Surrogate-model predictions

A nearest-neighbor pair of an extra, interstitial K atom and F on the O site in θ-Al2O3 was studied in estimated HSE06, where its binding energy (positive if they attract) (F_O(-1) + K_i(+1) → F_O–K_i(0)) equals 1.41 eV. Within surrogate HSE06, Si on the O sublattice adjacent to a single Cu atom replacing Hf in monoclinic HfO2 in P21/c is found to have a reaction energy gain for Cu_Hf(-2) + Si_O(+1) → Cu_Hf–Si_O(-1) of 3.73 eV. Ge at a site normally held by Zr in the first coordination shell of interstitial Mn in monoclinic ZrO2 in P21/c was studied in estimated HSE06, where its charge-conserving binding energy for Ge_Zr(0) + Mn_i(+1) → Ge_Zr–Mn_i(+1) equals 0.94 eV.